ML-DFT (r2SCAN) gives La<sub>2</sub>MnRuAs<sub>2</sub>N<sub>2</sub> (P-4m2, no. 115) a plasma frequency of 2.11 eV.